Neural-network predictions for materials that may not exist:

Calculations on Ca3Se4O11 [P-1] with ML-r2SCAN (remark: without LO-TO splitting) yield a highest Γ-point phonon frequency of 874 cm^-1.